Surrogate-model predictions

FeNi<sub>3</sub> (110) on Ac<sub>2</sub>O<sub>3</sub> (0001) | ML-predicted r²SCAN+rVV10 (remark: this method failed a lab check: work of separation) | interfacial work of separation 1.97 J m⁻²
Pm-3m TmAu(100) on P21/m TaS3(10-1) | ML-predicted r²SCAN+rVV10 | interfacial work of separation 2.61 J m⁻²
Pm-3m ZrRu(100) on R3m NiS(11-20) | ML-predicted r²SCAN+rVV10 | interfacial work of separation 3.51 J m⁻²
MgSe (100) on hexagonal GaN (10-10) | ML-predicted r²SCAN+rVV10 | interfacial work of separation 1.03 J m⁻²
P63/mmc Hf(10-11) on Fm-3m ZrN(100) | ML-predicted r²SCAN+rVV10 | interfacial work of separation 3.15 J m⁻²
Ti (0001) on CaIn<sub>2</sub>P<sub>2</sub> (10-10) | ML-predicted r²SCAN+rVV10 (remark: this method failed a lab check: work of separation) | interfacial work of separation 2.24 J m⁻²
Fm-3m TaC(100) on Pna21 ZnCl2(100) | ML-predicted r²SCAN+rVV10 (remark: this method failed a lab check: work of separation) | interfacial work of separation 0.85 J m⁻²
Ru (0001) on CuAl (10-1) | ML-predicted r²SCAN+rVV10 | interfacial work of separation 4.11 J m⁻²
Cu<sub>2</sub>O (110) on Ag<sub>3</sub>PO<sub>4</sub> (110) | ML-predicted r²SCAN+rVV10 | interfacial work of separation 1.75 J m⁻²
P6222 NbGe2(0001) on F-43m LiAlSi(110) | ML-predicted r²SCAN+rVV10 (remark: this method failed a lab check: work of separation) | interfacial work of separation 1.89 J m⁻²
NdMg<sub>2</sub> (111) on YCrO<sub>3</sub> (110) | ML-predicted r²SCAN+rVV10 (remark: this method failed a lab check: work of separation) | interfacial work of separation 2.4 J m⁻²
P63/mmc MgMoN2(0001) on Immm RbO(011) | ML-predicted r²SCAN+rVV10 | interfacial work of separation 0.75 J m⁻²
Pn-3m Cu2O(111) on P-3m1 HfS2(0001) | ML-predicted r²SCAN+rVV10 | interfacial work of separation 0.74 J m⁻²
Fm-3m ThO2(110) on P-4m2 InGaAs2(001) [zincblende (100)] | ML-predicted r²SCAN+rVV10 | interfacial work of separation 1.13 J m⁻²
Be (0001) on AlSb (100) | ML-predicted r²SCAN+rVV10 (remark: this method failed a lab check: work of separation) | interfacial work of separation 1.2 J m⁻²
Mo<sub>3</sub>Al<sub>2</sub>C (110) on ZnGeAs<sub>2</sub> (110) | ML-predicted r²SCAN+rVV10 (remark: this method failed a lab check: work of separation) | interfacial work of separation 2.17 J m⁻²
BaAg<sub>5</sub> (11-21) on LaZn (110) | ML-predicted r²SCAN+rVV10 | interfacial work of separation 1.66 J m⁻²
NbSe<sub>2</sub> (0001) on cubic HfO<sub>2</sub> (111) | ML-predicted r²SCAN+rVV10 (remark: this method failed a lab check: work of separation) | interfacial work of separation 0.53 J m⁻²
Cu<sub>3</sub>Au (111)/wolframite-structured ZnWO<sub>4</sub> (010) interface | ML-predicted r²SCAN+rVV10 (remark: this method failed a lab check: a work of adhesion's change between two substrates) | interfacial work of separation 0.77 J m⁻²
SrSn (001) on Ir<sub>2</sub>Si (001) | ML-predicted r²SCAN+rVV10 | interfacial work of separation 2.09 J m⁻²
ZrN (100) on Sr<sub>3</sub>SiO (010) | ML-predicted r²SCAN+rVV10 (remark: this method failed a lab check: work of separation) | interfacial work of separation 1.15 J m⁻²
Pt<sub>3</sub>Ge<sub>2</sub> (100) on hexagonal CdSe (11-20) | ML-predicted r²SCAN+rVV10 (remark: this method failed a lab check: work of separation) | interfacial work of separation 1.58 J m⁻²
P6/mmm MgB2(10-10) on Ibam V6Si5(011) | ML-predicted r²SCAN+rVV10 | interfacial work of separation 4.79 J m⁻²
AlTi<sub>4</sub>N<sub>3</sub> (0001) on CuAl<sub>2</sub> (211) | ML-predicted r²SCAN+rVV10 | interfacial work of separation 4.06 J m⁻²
Zr<sub>3</sub>Ge (100) on Ca<sub>2</sub>GeO<sub>4</sub> (010) | ML-predicted r²SCAN+rVV10 (remark: this method failed a lab check: work of separation) | interfacial work of separation 1.75 J m⁻²
MgAu (110) on Ca<sub>3</sub>AsN (100) | ML-predicted r²SCAN+rVV10 (remark: this method failed a lab check: work of separation) | interfacial work of separation 0.99 J m⁻²
Ni (100) on TaVO<sub>5</sub> (100) | ML-predicted r²SCAN+rVV10 (remark: this method failed a lab check: work of separation) | interfacial work of separation 0.76 J m⁻²
TiRu (110) on CsAgO (110) | ML-predicted r²SCAN+rVV10 (remark: this method failed a lab check: work of separation) | interfacial work of separation 1.36 J m⁻²
InP (110) on Na<sub>2</sub>S (111) | ML-predicted r²SCAN+rVV10 | interfacial work of separation 0.35 J m⁻²
GdSb(100) [Fm-3m] on a LiCoO2(10-14) [R-3m] substrate | ML-predicted r²SCAN+rVV10 (remark: this method failed a lab check: work of separation) | interfacial work of separation 1.66 J m⁻²
IrGe (011) on TlBr (100) | ML-predicted r²SCAN+rVV10 (remark: this method failed a lab check: work of separation) | interfacial work of separation 0.7 J m⁻²
RuO<sub>2</sub> (100) on Bi<sub>4</sub>Ge<sub>3</sub>O<sub>12</sub> (110) | ML-predicted r²SCAN+rVV10 (remark: this method failed a lab check: work of separation) | interfacial work of separation 1.2 J m⁻²